{"compound": "Al-Zn-Cu-Pt compound AlZn₅Cu₆Pt₈", "space_group": "Pmm2, No. 25", "method": "ML-DFT (r2SCAN)", "interband ε2 at 0.5 eV": 66}
{"compound": "aluminum yttrium antimonide AlY₇Sb₂", "space_group": "I4/mmm, No. 139", "method": "ML-DFT (r2SCAN)", "interband ε2 at 0.5 eV": 52}
{"compound": "calcium magnesium zinc germanide Ca₂MgZn₃Ge₄", "space_group": "P4̄m2, No. 115", "method": "ML-DFT (r2SCAN)", "interband ε2 at 0.5 eV": 20.5}
{"compound": "Sn2Cu2Ag", "space_group": "C2/c", "method": "ML-DFT (r2SCAN)", "interband ε2 at 0.5 eV": 104}
{"compound": "PdTe", "space_group": "Pm-3m", "method": "ML-DFT (r2SCAN)", "interband ε2 at 0.5 eV": 44.0}
{"compound": "lanthanum platinum tin silicide La₃Pt₉Sn₃Si₂", "space_group": "P4/mmm, No. 123", "method": "ML-DFT (r2SCAN)", "interband ε2 at 0.5 eV": 71}
{"compound": "scandium zirconium palladium phosphide Sc₂ZrPd₄P₄", "space_group": "Immm, No. 71", "method": "ML-DFT (r2SCAN)", "interband ε2 at 0.5 eV": 35.7}
{"compound": "Y₃Mg₃PtScAg", "space_group": "P3m1, No. 156", "method": "ML-DFT (r2SCAN)", "interband ε2 at 0.5 eV": 85}